Approximate values from a learned model for possibly hypothetical materials (not simulated directly).

cesium mercury titanium selenide Cs2HgTiSe4 (space group Fddd, orthorhombic) | ML-r2SCAN+rVV10 shifted to the HSE06 gap | α at 589 nm (direct transitions only): 0 per μm